Estimates, from a fitted model

# ML-estimated Debye characteristic temperature [K]; ML-estimated thermal conductivity [W/(cm K)]; ML-estimated compression modulus [GPa]
HgCo3N, 332 0.096 180
LaScTeSeO, 236 0.0186 62
Co4C3, 540 0.101 250
Co2GeS4, 366 0.0274 79
Sc0.99Cu0.01Cr6Ge6 (#38), 491 0.0352 130
Ti2AlSe, 412 0.173 110
Ta2V1.75Si2.25, 466 0.151 210
Mn2Bi0.9Sb0.1, 185 0.0245 50
Cr0.4945Mn1.6555Ir5B2, 318 0.081 270
Co0.7Fe0.3Sn, 329 0.0414 120
Mg3Pd20P6, 252 0.240 150
ytterbium dioxide, 399 0.058 180
BaPtAs (#109), 202 0.0395 90
SmRhSb, 247 0.074 110
AgGePr, 286 0.0190 80
HoSiFe2C, 431 0.066 160
NbMoGe, 429 0.110 210
Sr2LiAgN2 (#64), 292 0.0185 62
Sr2Cr3(NbO)2 (#139), 337 0.0365 100
TiZnSi2Pd2 (#216), 353 0.051 150
Ca5As3, 313 0.0214 48
BaB4, 682 0.198 120
Ba2FeReAs6, 247 0.0128 65
ScPAu, 291 0.0350 120